Calculated results with some random noise added

A Ga–Si defect pair (GaSi–SiC) in 4H-SiC (space group P6₃mc) was studied in approximate HSE06 (remark: Ga_Si–Si_C can rearrange into a lower defect), where its binding energy (positive if they attract) (Ga_Si(-1) + Si_C(+1) → Ga_Si–Si_C(0)) equals 1.23 eV.
Cl on Se's site next to interstitial H in 2H-WSe2 (space group P63/mmc) was studied in approximate HSE06, where its binding energy (positive if they attract) (Cl_Se(0) + H_i(0) + e⁻ → Cl_Se–H_i(-1)) equals 1.3 eV.